Surrogate-model predictions for possibly hypothetical materials

ML-HSE06 + SOC run on interface of AlAs₁₋ₓSbₓ (x = 0.75) with In₀.₁₂₅Al₀.₀₆₂₅Ga₀.₈₁₂₅As₀.₀₆₂₅Sb₀.₉₃₇₅ on InAs(001) (remark: this method failed a lab check) finished: conduction band offset ΔE_c (positive if lower in AlAs₀.₂₅Sb₀.₇₅) = -0.35 eV
ML-HSE06 + SOC run on interface of InₓGa₁₋ₓAs (x = 0.875) with In₀.₃₁₂₅Al₀.₅₆₂₅Ga₀.₁₂₅As on GaSb(001) (remark: this method failed a lab check) finished: conduction band offset ΔE_c (positive if lower in In₀.₈₇₅Ga₀.₁₂₅As) = 0.69 eV